These calculated values have been blurred a little, so none is exact.

Note that the approximate HSE06 hybrid DFT association energy (neutral pair from neutral constituents, > 0 is attractive) for the vacancy–lanthanum complex (VO–LaHf) in o-HfO$_2$ (Pca2$_1$) is about 4.14 eV.
In approximate r2SCAN meta-GGA, the ΔE$_{seg}$ per defect associated with the Ru (11$\bar{2}$2) grain boundary with C at interstitial site 2 is about -0.14 eV.
For the segregation energy at the most favorable site of Mo in Pt at 700 K, approximate r2SCAN meta-GGA yields about -0.5 eV.
Approximate r2SCAN meta-GGA predicts the charge-state transition level (2+/+) referenced to the VBM for a nitrogen-on-boron antisite defect (NB) in hexagonal BN (remark: N_B(+2) may not be converged) to be -0.47 eV.
Approximate HSE06 hybrid DFT | the sulfur–oxygen complex (SP–OP) in zinc-blende GaP (F$\bar{4}$3m) (remark: the host may rearrange around O_P–S_P(0)) | charge-state transition level (2+/0) under the CBM | 1.42 eV
For the S-doped a-Ti$_{0.50}$(Si,Ge)0.50/Si$_{0.5}$Ge$_{0.5}$ interface (sample 21, dopant on Si site 4 in layer 1, coordination 3 Ti + 1 Ge + 2 Si), we find the approximate r2SCAN (VASP, relaxed) shift in the Schottky barrier for electrons to be about 0.00 eV.
The approximate r2SCAN+rVV10 with HSE06 band edges result for the valence band offset of BiTeBr with respect to GaS of a GaS/BiTeBr van der Waals heterostructure (remark: this method failed a lab check: barrier for holes) is about 0.11 eV.
According to approximate HSE06 hybrid DFT, the association energy (neutral pair from neutral constituents, > 0 is attractive) for the zinc–aluminum complex (ZnGa–AlGa) in β-Ga$_2$O$_3$ equals -0.37 eV.
With approximate HSE06 hybrid DFT, the metastable charge-state transition level (4-/5-) referenced to the VBM for the phosphorus–hafnium complex (PSi–HfSi) in beta-Si$_3$N$_4$ (remark: some electrons of Hf_Si–P_Si(-5) may be the host's own; Hf_Si–P_Si(-5) may not be converged) is 5.26 eV.
The interfacial segregation energy (Ge bulk reference) for S substituting for Ge or Si at the interface between Si$_{0.5}$Ge$_{0.5}$ and the Ge(001) substrate (sheet concentration of 1.55×10¹⁴ atoms/cm²) (remark: the alloy is an ordered stand-in), according to approximate HSE06 hybrid DFT, is -0.2 eV.
With exchange and correlation described by approximate HSE06 hybrid DFT, the charge-state transition level (0/-) referenced to the VBM for titanium substituting for silicon (TiSi) in 4H-SiC (P6$_3$mc) is about 3.02 eV.
Within approximate r2SCAN+rVV10 with HSE06 band edges, the conduction band offset of RuP$_2$ with respect to BaTiSi$_3$O$_9$ for orthorhombic RuP$_2$(010) on top of benitoite-type BaTiSi$_3$O$_9$(11$\bar{2}$0) comes to -1.3 eV.
Property: interfacial segregation energy relative to bulk GaAs; system: an interstitial copper atom at the interface of Al$_{0.5}$Ga$_{0.5}$As grown on (001)-oriented GaAs (sheet concentration of 0.78×10¹⁴ atoms/cm²); approximate r2SCAN meta-GGA value: about -0.19 eV.
For an interfacial Tl_Ge or Tl_Si defect in the Ge/Si(001) heterostructure (sheet concentration of 1.69×10¹⁴ atoms/cm²), the approximate r2SCAN meta-GGA interfacial segregation energy (Si bulk reference) is -0.42 eV.
For reference, the approximate HSE06 hybrid DFT energy barrier for three-dimensional migration for vacancy-mediated aluminum diffusion on the silicon sublattice in diamond-cubic Si (net charge 0, unpaired electrons: 1) is 1.6 eV.
Our approximate HSE06 hybrid DFT estimate of the association energy (neutral pair from neutral constituents, > 0 is attractive) for the zinc–zinc complex (ZnGa–ZnGa) in cubic GaAs is 0.3 eV.
Using approximate HSE06 hybrid DFT, we find that the association energy (neutral pair from neutral constituents, > 0 is attractive) for the yttrium–germanium complex (YLa–GeLa) in hexagonal La$_2$O$_3$ (P$\bar{3}$m1) is -0.2 eV.
